Please note that all values here are machine-learned estimates of the indicated method's results, not actual calculations or measurements. Some random noise has been added.

Turning to the Ti$_{2}$Ga$_{3}$/Ge(111) interface with bismuth occupying one Ge site (remark: an idealized interface), the ML-estimated DFT (r2SCAN) bulk-to-interface transfer energy (dopant energy at the best interface site minus that in the semiconductor) amounts to -1.1 eV.
Going by ML-estimated hybrid DFT (HSE06), the defect-defect binding energy for the nearest-neighbour configuration of the phosphorus-on-Mo substitution and a single oxygen atom replacing Se in MoSe$_{2}$ monolayer (remark: all defects neutral) should be 0.46 eV.
For reference, the ML-estimated hybrid DFT (HSE06) Eb (neutral defects, isolated defects minus complex) for the Pt_{i}-Cl_{Si} complex in Si (elemental silicon) is 2.24 eV.
ML-estimated DFT (r2SCAN) interfacial dopant segregation energy for palladium at an interstitial site at the interface of Re (hcp) on Si(001) (remark: an idealized interface): -1.32 eV.
The total neutral-cluster binding energy obtained with ML-estimated hybrid DFT (HSE06) for a monovacancy with two Al and one B substituted in its first shell in diamond cubic Si (Fd-3m) is 2.70 eV.
The short answer is that the ML-estimated hybrid DFT (HSE06) binding energy (positive if they attract) (between neutral defects) for a N-on-O substitution adjacent to a S-on-O substitution in MgO (Fm-3m, cubic) is 0.10 eV.
If ML-estimated DFT (r2SCAN) is used for hydrogen at an interstitial site at the interface between a-Zr$_{0.7}$La$_{0.3}$O$_{1.85}$ and Si(001) (remark: an idealized interface; a learned potential made the glass), the resulting segregation energy (final minus initial energy as the dopant leaves the semiconductor interior for the best interface site) is about -0.6 eV.
Note on a nickel dopant on a silicon site adjacent to the sulfur interstitial in zinc-blende Si0.5Ge0.5 (long-range-ordered alloy): pair binding energy (neutral defects, isolated defects minus complex) with ML-estimated hybrid DFT (HSE06) is about 1.2 eV.
Modelling a vacancy of S next to Ca on Zn's site in zinc-blende ZnS (F-43m) with ML-estimated hybrid DFT (HSE06), one finds that the binding energy (positive if they attract) (between neutral defects) is about 1.61 eV.
ML-estimated hybrid DFT (HSE06) puts the complex binding energy for neutral defects (> 0 is attractive) for a Ni_i-Al_i pair in c-BN at 2.9 eV.
Here the pair binding energy for neutral defects (positive = bound) for a defect pair of a substitutional N impurity at the O site and a substitutional C impurity at the Be site in wurtzite BeO (P63mc) is given by ML-estimated hybrid DFT (HSE06) as 7.6 eV.
If you need the dopant segregation energy (positive if the dopant prefers the semiconductor interior to every interface site) for the Mn_i defect placed at the ZrVSi-on-Si(001) interface (remark: an idealized interface), ML-estimated DFT (r2SCAN) gives -2.14 eV.
Note on the vacancy-Co pair (V$_{O}$–Co$_{i}$) in zircon-type hafnium silicate: association energy for neutral pair from neutral constituents (isolated defects minus complex) with ML-estimated hybrid DFT (HSE06) is about 3.53 eV.
